Learned estimates of DFT results for materials that may not exist:

With ML-DFT-r2SCAN, we obtain for SrCa4La4Cu2B2N10 in C2/c (at 300 K) an isotopically pure lattice thermal conductivity of 2.37 W/(m K).